# Neural-network predictions

* amorphous As0.62Se0.07S0.31: ML-HSE06 (remark: a learned potential made the glass) estimated electronic band gap ignoring tail states 2.12 eV
* PtZr/a-Al2O3 gate stack: ML-r²SCAN (remark: a learned potential made the glass; this method failed a lab check) metal gate effective work function 3.86 eV
* Cu2Pt3O8 (R-3m, #166): ML-r²SCAN mh 3.3 m_e
* NaTlMgF6 (P4_2nm, #102): ML-r²SCAN mh 5.4 m_e
* MgPd4AlSb (P4/mmm, #123): ML-r²SCAN K0 132 GPa
* Hf2Ni9Ag4Ge3S7 (Immm): ML-r²SCAN modulus of rigidity 36.6 GPa
* Ca3As4O12F2 (P-3), (0001) surface: ML-r²SCAN+rVV10 E_vac − E_VBM 8.02 eV
* Pt31GeS32 (Cm, #8): ML-r²SCAN estimated Eg 0.23 eV
* BiCdO2I (P21/m), at 300 K: ML-r²SCAN κ_lat without phonon-isotope scattering 1.84 W/(m·K)
* Ba3W2O9(01-12) deposited on BeSiN2(010), coincidence cell 2: ML-r²SCAN+rVV10 with HSE06 band edges band offset VBM(Ba3W2O9) − VBM(BeSiN2) -1.40 eV
* Mg16MnSn15O48 (R3, #146): ML-r²SCAN modulus of rigidity 89 GPa
* P63/m Ba4Ta2O9(0001) on R-3m RbSmO2(0001): ML-r²SCAN+rVV10 (remark: this method failed a lab check) work of interfacial separation 1.17 J/m^2